Rough figures, taken from calculations and perturbed at random

Crystal  Symmetry  Case  Method  Remark  Result
β-Ga2O3  C2/m  complex of C substituting for O and Ge replacing a Ga atom  approximate HSE06  the host may rearrange around C_O–Ge_Ga(+7); C_O–Ge_Ga(+7) may not be converged; C_O(+5) may not be converged  binding energy (positive if they attract) (C_O(+5) + Ge_Ga(+1) + h⁺ → C_O–Ge_Ga(+7)) -0.32 eV
monoclinic HfO2  P21/c  Si_Hf-W_Hf complex  approximate HSE06  -  pair binding energy (Si_Hf(+1) + W_Hf(+2) → Si_Hf–W_Hf(+3)) 0.41 eV
wurtzite GaN  -  aluminum atom occupying a gallium site paired with a nitrogen atom at an interstitial site  approximate HSE06  -  transition level below conduction band (+3/+2) 3.23 eV
CuAu-I ordered InGaAs2  P-4m2  Zn on Ga's site next to a vacancy of In, an ordered alloy  approximate HSE06  Zn_Ga–v_In(0) can rearrange into a lower defect; the host may rearrange around Zn_Ga–v_In(0); v_In can rearrange into a lower defect  binding energy (positive if they attract) (between neutral defects) 0.96 eV